README: all listed values are machine-learned estimates of what the stated method would give and should not be cited as calculations or measurements. Some random noise has been added.

The entry for a pair made of Sb incorporated on the P sublattice and Cl incorporated on the P sublattice (Sb(P)–Cl(P)) in zinc-blende InP records the ML-HSE06 hybrid DFT binding energy (positive if they attract) (between neutral defects) as 0.43 eV.
We report the ML-r2SCAN+rVV10 work of separation (relaxed separated slabs minus the joined interface, per unit area, with the impurity on its preferred side) for the interface between Au(001) and HfO2(111) (baddeleyite structure) containing S at an areal density of 3.1 nm^-2 (remark: this method failed a lab check: a work of adhesion's change between two substrates) as about 0.60 J/m².
The binding energy for neutral defects (positive if bound) obtained with ML-HSE06 hybrid DFT for a Mo_Ga-Nb_Ga pair in cubic gallium arsenide is about 0.1 eV.
Property: relaxed separation work; system: Sr(111) deposited over 0.88 ML of Mg on V2C(111) (ζ-Fe2N type) (remark: not checked against measurements); ML-r2SCAN meta-GGA value: about 1.08 J/m².
In this work, the neutral-pair binding energy for the N adatom with a vacancy on the W sublattice as its nearest neighbour in 1L WS2 at the ML-HSE06 hybrid DFT level is about 2.03 eV.
In ML-r2SCAN meta-GGA, the film-substrate work of separation (including relaxation, with the impurity remaining on the surface where it is more stable) associated with the In(101)/N-terminated TaN(0001) (tungsten carbide structure) boundary decorated with an amount of F equivalent to 0.86 ML (remark: not checked against measurements) is 1.5 J/m².
In ML-r2SCAN meta-GGA, the bulk-to-interface segregation energy associated with interstitial Ni at the interface that Si(111) forms with Mg2La (remark: an idealized interface) is -1.95 eV.
The ML-HSE06 hybrid DFT result for the binding energy (positive if they attract) (between neutral defects) of Be on Ge's site next to vanadium on Ge's site in alpha-quartz GeO2 (P3121) is 4.8 eV.
In the ML-r2SCAN+rVV10 description of Cu(001) bonded to MoB(112) (α-MoB type) with a sheet density of 1.0e15 Cr atoms per cm² in between (remark: this method has passed no lab check, and failed one on pairs that react), the relaxed interfacial work of separation is 3.9 J/m².
Here the E_bind (neutral pair from neutral constituents, energy cost of separating the pair) for the vacancy–iron complex (V_Ge–Fe_Ge) in zinc blende SiGe (ordered alloy phase) is given by ML-HSE06 hybrid DFT as 0.39 eV.
For the Cr(110)-on-TaN(001) (rock salt structure) interface carrying 8.7e14 F atoms per square centimetre (remark: not checked against measurements), the ML-r2SCAN meta-GGA work of separation after relaxation is 0.8 J/m².
At the ML-r2SCAN meta-GGA level, the energy of segregation (dopant at the optimal interface site minus dopant in the semiconductor) for the Ru_i defect at the boundary between Si(111) and a film of Ta2AlC (remark: an idealized interface) is about -3.3 eV.
